Formula, Symmetry, Case, Theory, Workfunction [eV]
Pr2Si3Al, P63/mmc, (11-23) surface, ML-PBEsol, 3.77